Surrogate-model predictions for known or invented materials (not simulated directly).

When HgTiSe2 (P63/mmc) is calculated with ML-rev-vdW-DF2, the ΔH_f is -0.82 eV per atom.
We ran ML-r²SCAN on RbScF₄ (Cmc2₁, orthorhombic) and found that its CBM effective mass is 4.8 m_e.
When Zr₁₄.₈Ba₁₀.₇Si₆.₃Ti₅.₂O₆₃.₁ glass is calculated with ML-r²SCAN (remark: a learned potential made the glass), the static relative permittivity is 15.5.
When CsK₃CdH₆ (P1, triclinic) is calculated with ML-r²SCAN, the hole effective mass is 2.21 m_e.
When crystalline HfTi on an Al₂O₃ substrate is calculated with ML-r²SCAN (remark: a learned potential made the glass), the work of adhesion W_ad for rigid separation is 4.25 J/m².
When H at an interstitial site in La₂Au₄S₆O₂₁ (Fm3̄m, cubic) is calculated with ML-HSE06 (remark: further charges may be stable), the acceptor ionization energy (-/0) is 2.18 eV.
We ran ML-r²SCAN on a dilute Hf solute in Ti (P63/mmc) and found that its ΔH_sol (elemental solute reference) is 0.19 eV.
When SrIrSe₂F (P4/nmm, tetragonal) is calculated with ML-vdW-DF-cx, the ΔH_f is -1.66 eV per atom.
When the (001) surface plane of MgNiTe (P4/nmm, tetragonal) is calculated with an ML model of the study of adsorption in HSE06+D4 (starting from r2SCAN's structures), the HSE06-D4 adsorption energy of CO is -0.71 eV.
When Sm₃SbO₇ (Cmcm, orthorhombic) is calculated with ML-HSE06, the ion-clamped dielectric constant is 3.89.
When the interface of In₀.₁₂₅Ga₀.₈₇₅As₀.₀₆₂₅Sb₀.₉₃₇₅ with GaAsSb (87.5% Sb) on a (001) GaSb substrate is calculated with ML-HSE06 + spin-orbit coupling (remark: this method failed a lab check), the VBM of In₀.₁₂₅Ga₀.₈₇₅As₀.₀₆₂₅Sb₀.₉₃₇₅ relative to GaAs₀.₁₂₅Sb₀.₈₇₅ is 0.03 eV.
We ran ML-r²SCAN on the (100) surface of Rb2SiH2F4 (C2/m) and found that its surface energy σ is 0.18 J/m².
When C₉H₆CoN₆O₂ (C2/m, monoclinic) is calculated with ML-r2SCAN+rVV10, the ΔH_f is -0.06 eV per atom.
We ran ML-r2SCAN+rVV10 on Tl₂TiTe₃ (C2/m, monoclinic) and found that its ΔH_f is -0.57 eV per atom.
When Hf₂ScMnTe₁₂ (C2, monoclinic) is calculated with ML-r2SCAN+rVV10, the K_0 is 28.3 GPa.
When ScCu₃Co₈ (P3m1, trigonal) is calculated with ML-r²SCAN, the modulus of elasticity in shear is 57 GPa.
When Mn dissolved in Cu at 450 K is calculated with ML-r²SCAN, the grain boundary segregation free energy is -0.24 eV.
We ran ML-r2SCAN+rVV10 on C₁₀H₈Br₂MnCl₂N₂ (P2₁/c, monoclinic) and found that its ΔH_f is -0.26 eV per atom.
When a C(0001) (P6₃/mmc) contact on AgScO₂(011̄2) (R3̄m) is calculated with ML-r2SCAN+rVV10 with HSE06 band edges (remark: this method failed a lab check), the barrier height Φ_Bn is 2.06 eV.
When the (100) surface of Al5V5S7O9 (P21/c) is calculated with ML-r2SCAN+rVV10, the surface energy σ is 0.86 J/m².
We ran ML-r²SCAN on Mg₂₁.₁La₉.₉Si₆.₂Ta₄.₁O₅₈.₇ glass (remark: a learned potential made the glass) and found that its per-atom formation energy is -3.14 eV per atom.
When Nb₂AgSe₄ in bilayer form is calculated with ML-r2SCAN+rVV10 (remark: this method failed a lab check), the work of separation is 0.413 J/m².
When Ni₃AlSi₂ (P3̄m1, trigonal) is calculated with ML-r²SCAN, the plasma frequency is 6.06 eV.
We ran ML-r²SCAN on Mo₅N₄ (I4/m, tetragonal) and found that its plasma frequency is 4.34 eV.